Values estimated by a neural network for materials that may not exist (not calculations).

With ML-DFT (r2SCAN), we obtain for a (111) slab of Ta₂Ru₄RhSn [P4/mmm] a work function Φ of 4.27 eV.
Calculations on a (101̄2) slab of YZn₂ [P6₃/mmc] with ML-DFT (r2SCAN) yield a work function Φ of 3.33 eV.
With ML-DFT (r2SCAN), we obtain for a (010) slab of La₅Sc [Cmcm] a work function Φ of 2.92 eV.
With ML-DFT (r2SCAN), we obtain for the (001) surface of V2TeGe2 [P21/m] a work function Φ of 4.69 eV.
With ML-DFT (r2SCAN), we obtain for a (111) slab of Ti₆P₅ [Fmmm] a work function Φ of 3.88 eV.
With ML-DFT (PBEsol), we obtain for a (201) slab of PtMg₃ [P4₂/mnm] a work function Φ of 3.71 eV.
Calculations on a (111) slab of Pt₂InSb [Pmn2₁] with ML-r2SCAN+rVV10 yield a work function Φ of 4.66 eV.
With ML-DFT (r2SCAN), we obtain for a (122) slab of Sr₄AgMo₆Pt₃AuN₁₁ [Amm2] a work function Φ of 3.70 eV.